| crystal | symmetry | method | CBM effective mass [mₑ] |
|---|---|---|---|
| BaAg2MnV2O8 | P-3 | ML-r2SCAN+U | 3.3 |